Q: What does ML-r2SCAN+rVV10 give for Be2(BO3)(OH) in Pbca?
A: The shear modulus μ is 66 GPa.